Estimates, from a fitted model

Each compound, then its ML-estimated heat of formation [eV/atom]
BeH4N2: -0.52
RbHgI₃: -0.88
S₂Hg₃Sb₂I₈: -0.34
Ca5As3: -1.24
Ho₃MnMoRb₃S₉: -1.72
K₂NaErCl₆: -2.42
tantalum trioxide: -2.91
Tm2O: -2.11
ErCl₅: -1.80
Tl₀.₆₇C₀.₂₅Br₀.₇₅: -0.45
YHoCl₂O₂: -3.47
Tl₂FeGeS₄: -0.52
ZnI₂SeBr₄: -0.46
SiAg₂F₆: -2.43
CuSc₂O₄: -2.99
Cu₆Ge₄S₉: -0.38